{"compound": "La₀.₅Bi₀.₅Ga₀.₇₅Sc₀.₂₅O₃/Sr₀.₅Pb₀.₅SnO₃ heterojunction on LaAl₀.₅Ga₀.₅O₃(001)", "method": "an ML model of a dielectric-dependent hybrid+SOC", "remark": "this method failed a lab check", "conduction band offset ΔEc (positive if lower in the first layer) [eV]": -0.79}
{"compound": "La₀.₅Bi₀.₅Sc₀.₅In₀.₅O₃/La₀.₅Y₀.₅ScO₃ heterojunction on KTaO₃(001)", "method": "an ML model of a dielectric-dependent hybrid+SOC", "remark": "this method failed a lab check", "conduction band offset ΔEc (positive if lower in the first layer) [eV]": 1.46}
{"compound": "β-AlGaO3/β-Lu0.5In0.25Ga1.25O3 on β-In0.5Ga1.5O3(010)", "method": "an ML model of a dielectric-dependent hybrid+SOC", "remark": "this method failed a lab check", "conduction band offset ΔEc (positive if lower in the first layer) [eV]": -0.73}
{"compound": "YAl₀.₂₅Lu₀.₇₅O₃/Sr₀.₅Pb₀.₅SnO₃ heterojunction on SrTi₀.₇₅Ge₀.₂₅O₃(001)", "method": "an ML model of a dielectric-dependent hybrid+SOC", "remark": "this method failed a lab check", "conduction band offset ΔEc (positive if lower in the first layer) [eV]": -2.97}
{"compound": "PbTiO₃/PbSnO₃ heterojunction on CaZrO₃(001)", "method": "an ML model of a dielectric-dependent hybrid+SOC", "remark": "this method failed a lab check", "conduction band offset ΔEc (positive if lower in the first layer) [eV]": 0.22}
{"compound": "PbZr₀.₅Ge₀.₅O₃/Sr₀.₅Pb₀.₅SnO₃ heterojunction on SrTiO₃(001)", "method": "an ML model of a dielectric-dependent hybrid+SOC", "remark": "this method failed a lab check", "conduction band offset ΔEc (positive if lower in the first layer) [eV]": 0.00}
{"compound": "YInO3/BaTiO3 on NaTa0.5Sb0.5O3(001)", "method": "an ML model of a dielectric-dependent hybrid+SOC", "remark": "this method failed a lab check", "conduction band offset ΔEc (positive if lower in the first layer) [eV]": -1.71}
{"compound": "β-Al₀.₇₅In₀.₅Ga₀.₇₅O₃/β-AlGaO₃ heterojunction on β-Al₀.₂₅Ga₁.₇₅O₃(−201)", "method": "an ML model of a dielectric-dependent hybrid+SOC", "remark": "this method failed a lab check", "conduction band offset ΔEc (positive if lower in the first layer) [eV]": 0.69}
{"compound": "SrTiO₃/Ba₀.₅Sr₀.₅TiO₃ heterojunction on AgNbO₃(001)", "method": "an ML model of a dielectric-dependent hybrid+SOC", "remark": "this method failed a lab check", "conduction band offset ΔEc (positive if lower in the first layer) [eV]": -0.13}
{"compound": "La₀.₅Y₀.₅ScO₃/SrZr₀.₂₅Sn₀.₇₅O₃ heterojunction on La₀.₅Y₀.₅Al₀.₂₅Lu₀.₇₅O₃(001)", "method": "an ML model of a dielectric-dependent hybrid+SOC", "remark": "this method failed a lab check", "conduction band offset ΔEc (positive if lower in the first layer) [eV]": -1.50}
{"compound": "SrTiO₃/SrSnO₃ heterojunction on CaZr₀.₅Ge₀.₅O₃(001)", "method": "an ML model of a dielectric-dependent hybrid+SOC", "remark": "this method failed a lab check", "conduction band offset ΔEc (positive if lower in the first layer) [eV]": 0.19}
{"compound": "LaAl0.75Y0.25O3/SrZrO3 on GdScO3(001)", "method": "an ML model of a dielectric-dependent hybrid+SOC", "remark": "this method failed a lab check", "conduction band offset ΔEc (positive if lower in the first layer) [eV]": -0.86}
{"compound": "β-Al₀.₇₅In₀.₂₅GaO₃/β-Al₁.₂₅Ga₀.₇₅O₃ heterojunction on β-Al₀.₇₅Ga₁.₂₅O₃(010)", "method": "an ML model of a dielectric-dependent hybrid+SOC", "remark": "this method failed a lab check", "conduction band offset ΔEc (positive if lower in the first layer) [eV]": 0.87}
{"compound": "β-Al1.25Ga0.75O3/β-Al0.25In0.25Ga1.5O3 on β-Ga2O3(001)", "method": "an ML model of a dielectric-dependent hybrid+SOC", "remark": "this method failed a lab check", "conduction band offset ΔEc (positive if lower in the first layer) [eV]": -1.09}
{"compound": "Ca0.5Pb0.5TiO3/BiAl0.75Ga0.25O3 on Sr0.5Pb0.5HfO3(001)", "method": "an ML model of a dielectric-dependent hybrid+SOC", "remark": "this method failed a lab check", "conduction band offset ΔEc (positive if lower in the first layer) [eV]": -0.11}
{"compound": "SrZr₀.₂₅Ge₀.₇₅O₃/CaGeO₃ heterojunction on SrZr₀.₇₅Ge₀.₂₅O₃(001)", "method": "an ML model of a dielectric-dependent hybrid+SOC", "remark": "this method failed a lab check", "conduction band offset ΔEc (positive if lower in the first layer) [eV]": -1.09}
{"compound": "SrZr0.5Sn0.5O3/PbZr0.25Ti0.75O3 on Ba0.5Sr0.5Sn0.25Ti0.75O3(001)", "method": "an ML model of a dielectric-dependent hybrid+SOC", "remark": "this method failed a lab check", "conduction band offset ΔEc (positive if lower in the first layer) [eV]": -2.69}
{"compound": "K₀.₅Ag₀.₅SbO₃/KTaO₃ heterojunction on BaTiO₃(001)", "method": "an ML model of a dielectric-dependent hybrid+SOC", "remark": "this method failed a lab check", "conduction band offset ΔEc (positive if lower in the first layer) [eV]": 2.09}
{"compound": "AgNbO₃/LaAl₀.₅Sc₀.₅O₃ heterojunction on CaTiO₃(001)", "method": "an ML model of a dielectric-dependent hybrid+SOC", "remark": "this method failed a lab check", "conduction band offset ΔEc (positive if lower in the first layer) [eV]": 3.28}
{"compound": "β-Al1.5In0.5O3/β-Al1.5Ga0.5O3 on β-Al1.5In0.5O3(001)", "method": "an ML model of a dielectric-dependent hybrid+SOC", "remark": "this method failed a lab check", "conduction band offset ΔEc (positive if lower in the first layer) [eV]": 0.45}
{"compound": "β-In₀.₂₅Ga₁.₇₅O₃/β-Al₁.₂₅Ga₀.₇₅O₃ heterojunction on β-Al₁.₅Ga₀.₅O₃(010)", "method": "an ML model of a dielectric-dependent hybrid+SOC", "remark": "this method failed a lab check", "conduction band offset ΔEc (positive if lower in the first layer) [eV]": 1.72}
{"compound": "Ca₀.₅Pb₀.₅TiO₃/KNbO₃ heterojunction on LSAT(001)", "method": "an ML model of a dielectric-dependent hybrid+SOC", "remark": "this method failed a lab check", "conduction band offset ΔEc (positive if lower in the first layer) [eV]": -0.71}
{"compound": "β-AlGaO₃/β-Al₀.₇₅In₀.₂₅GaO₃ heterojunction on β-Al₀.₂₅Ga₁.₇₅O₃(010)", "method": "an ML model of a dielectric-dependent hybrid+SOC", "remark": "this method failed a lab check", "conduction band offset ΔEc (positive if lower in the first layer) [eV]": -0.60}
{"compound": "β-Al₀.₇₅In₀.₂₅GaO₃/β-Al₁.₂₅Ga₀.₇₅O₃ heterojunction on β-Ga₂O₃(001)", "method": "an ML model of a dielectric-dependent hybrid+SOC", "remark": "this method failed a lab check", "conduction band offset ΔEc (positive if lower in the first layer) [eV]": 0.65}
{"compound": "β-Al₁.₅In₀.₂₅Ga₀.₂₅O₃/β-AlIn₀.₂₅Ga₀.₇₅O₃ heterojunction on β-Ga₂O₃(−201)", "method": "an ML model of a dielectric-dependent hybrid+SOC", "remark": "this method failed a lab check", "conduction band offset ΔEc (positive if lower in the first layer) [eV]": -0.37}
{"compound": "LaAl0.25Y0.75O3/PbHfO3 on CaTiO3(001)", "method": "an ML model of a dielectric-dependent hybrid+SOC", "remark": "this method failed a lab check", "conduction band offset ΔEc (positive if lower in the first layer) [eV]": -2.95}
{"compound": "β-Al₁.₅Ga₀.₅O₃/β-AlIn₀.₅Ga₀.₅O₃ heterojunction on β-Ga₂O₃(001)", "method": "an ML model of a dielectric-dependent hybrid+SOC", "remark": "this method failed a lab check", "conduction band offset ΔEc (positive if lower in the first layer) [eV]": -1.12}
{"compound": "β-Al₀.₂₅In₀.₂₅Ga₁.₅O₃/β-AlGaO₃ heterojunction on β-Al₀.₂₅In₀.₅Ga₁.₂₅O₃(−201)", "method": "an ML model of a dielectric-dependent hybrid+SOC", "remark": "this method failed a lab check", "conduction band offset ΔEc (positive if lower in the first layer) [eV]": 0.60}
{"compound": "KNbO₃/K₀.₅Ag₀.₅NbO₃ heterojunction on KTaO₃(001)", "method": "an ML model of a dielectric-dependent hybrid+SOC", "remark": "this method failed a lab check", "conduction band offset ΔEc (positive if lower in the first layer) [eV]": 0.05}
{"compound": "β-In0.5Ga1.5O3/β-Al0.25Ga1.75O3 on β-Al0.5Ga1.5O3(−201)", "method": "an ML model of a dielectric-dependent hybrid+SOC", "remark": "this method failed a lab check", "conduction band offset ΔEc (positive if lower in the first layer) [eV]": 0.41}
{"compound": "Sr₀.₅Pb₀.₅HfO₃/LaGa₀.₅Sc₀.₅O₃ heterojunction on BaSnO₃(001)", "method": "an ML model of a dielectric-dependent hybrid+SOC", "remark": "this method failed a lab check", "conduction band offset ΔEc (positive if lower in the first layer) [eV]": 1.19}
{"compound": "LaInO₃/NaTaO₃ heterojunction on SrTiO₃(001)", "method": "an ML model of a dielectric-dependent hybrid+SOC", "remark": "this method failed a lab check", "conduction band offset ΔEc (positive if lower in the first layer) [eV]": -1.19}